Estimates, from a fitted model

# ML-estimated C_33 [GPa]; ML-estimated characteristic Debye temperature [K]
SiMo2O6: 360 620
Mg0.99Mn0.01O2H2: 49 580
Sn0.06C2.94N4: 30 280
Mg0.96Mn0.04O2H2: 49 570
FeRuO3: 310 510
Tl2NiF4: 79 210
MnClF: 70 300
Bi0.6Er1.4S3 (R-3m): 110 250
PrPt3: 260 240
Sc0.5La0.5: 70 200
CsCuF3 (P6_3/mmc): 72 220
SmSbO4 (I4_1/amd): 280 390
GdInMoO6: 200 380
ScNiBN: 330 640
LuNi2B2N: 330 390
Fe2SO2: 150 380
Fe3Ir2O7: 330 420
Ga0.76Y0.24N: 260 510
Zn0.45Cd0.55Se: 100 210
Zr0.05Ti0.95B1.97: 450 1200
Ti0.9Bi0.1O2: 270 590
CeMn0.1Cu1.9Si2: 180 370
H0.85F0.15: 6.4 190
SnP2: 65 310